# Estimates from a network trained on simulations for possibly hypothetical materials

According to ML-r²SCAN, Ga8 La1 Nb2 Sc1 [Pmm2] has a zero-point energy of 30 meV atom⁻¹.
At the ML-r²SCAN+rVV10 level, KPtPaSe3 [Cmcm] shows a zero-point energy of 22 meV atom⁻¹.
At the ML-r²SCAN level, YFe2C2 [Fddd] shows a zero-point energy of 68 meV atom⁻¹.
At the ML-r²SCAN+rVV10 level, F8 Nb3 [P-3m1] shows a zero-point energy of 56 meV atom⁻¹.
According to ML-r²SCAN, Bi1 O4 Pt1 [Pna2₁] has a zero-point energy of 63 meV atom⁻¹.
At the ML-r²SCAN level, Au7 Se3 [Im-3m] shows a zero-point energy of 17 meV atom⁻¹.
At the ML-r²SCAN level, P5 Sb3 [I4/mcm] shows a zero-point energy of 38 meV atom⁻¹.
According to ML-r²SCAN+rVV10, Be1 Mg1 Te2 [R3m] has a zero-point energy of 39 meV atom⁻¹.
According to ML-r²SCAN, Rb1 Sb3 Zn4 [P4/mmm] has a zero-point energy of 19 meV atom⁻¹.
At the ML-r²SCAN+rVV10 level, Br4 K6 Se1 [P4/mnc] shows a zero-point energy of 18 meV atom⁻¹.
According to ML-r²SCAN+rVV10, La1 Sr3 [Immm] has a zero-point energy of 14 meV atom⁻¹.
According to ML-r²SCAN, HgZnAsCl [Pna21] has a zero-point energy of 24 meV atom⁻¹.
At the ML-r²SCAN level, Hf6 In16 Rh7 [Fm-3m] shows a zero-point energy of 22 meV atom⁻¹.
According to ML-r²SCAN+rVV10, ordered Hg₀.₅Mg₀.₅S [P-4m2] has a zero-point energy of 37 meV atom⁻¹.
At the ML-r²SCAN+U level, F11 Mn6 O1 [C2] shows a zero-point energy of 46 meV atom⁻¹.
At the ML-r²SCAN level, Nb1 P1 Ru1 [Pnma] shows a zero-point energy of 44 meV atom⁻¹.